Q: What does ML-r²SCAN give for Cu1 Pd3 Si2 Sr2 [P3m1, #156]?
A: The ε″ (interband, 1 eV) is 8.5.

Task: estimate the ML-r²SCAN result for Ga2 Rh1 Ru1 [P4/mmm, #123].
Answer: ε″ (interband, 1 eV) 12.2

Q: What does ML-r²SCAN give for Ag4 Bi1 Pt2 [I4/mmm, #139]?
A: The ε″ (interband, 1 eV) is 33.5.

Task: estimate the ML-r²SCAN result for Ce1 Ga2 Ru2 [I4/mmm, #139].
Answer: ε″ (interband, 1 eV) 38.0

Q: What does ML-r²SCAN give for Ga2 Pd9 Y1 [P4/mmm, #123]?
A: The ε″ (interband, 1 eV) is 33.6.

Q: What does ML-r²SCAN give for Au1 La2 Pd2 [Amm2, #38]?
A: The ε″ (interband, 1 eV) is 28.9.

Q: What does ML-r²SCAN give for Bi3 Eu2 Pt7 Y1 [I-4m2, #119]?
A: The ε″ (interband, 1 eV) is 36.7.

Q: What does ML-r2SCAN+U give for Fe2 Mn1 O10 Pt1 Sr2 [R3, #146]?
A: The ε″ (interband, 1 eV) is 4.74.

Task: estimate the ML-r²SCAN result for In1 La2 Sn2 [P4mm, #99].
Answer: ε″ (interband, 1 eV) 31.7

Q: What does ML-r²SCAN give for KCr2S2 [I4/mmm]?
A: The ε″ (interband, 1 eV) is 2.63.

Task: estimate the ML-r²SCAN result for Ba2 Mg3 Pd2 [C2/m, #12].
Answer: ε″ (interband, 1 eV) 33.0

Q: What does ML-r²SCAN give for Ir1 Sr1 Zn1 [P-62m, #189]?
A: The ε″ (interband, 1 eV) is 29.0.